These calculated values have been blurred a little, so none is exact

Q: What does approximate HSE06 give for one In atom in place of a host Ga atom immediately neighbouring Li substituting for Ga in β-Ga2O3?
A: The pair binding energy (In_Ga(0) + Li_Ga(-2) → In_Ga–Li_Ga(-2)) is -0.4 eV.

Task: estimate the approximate HSE06 result for Se in place of one As atom paired with a missing Ga atom in zinc-blende GaAs in F-43m (remark: v_Ga can rearrange into a lower defect).
Answer: binding energy (positive if they attract) (between neutral defects) 1.89 eV

Task: estimate the approximate HSE06 result for a complex of In substituting for Hf and Sn on the Hf sublattice at nearest-neighbour separation in monoclinic HfO2.
Answer: binding energy for E_F pinned at the conduction band's bottom -0.03 eV